{"formula": "Ca2Pd4AuGa3", "sg": "No. 115", "xc": "ML-r2SCAN", "ħω of the lowest plasmon [eV]": 11.3}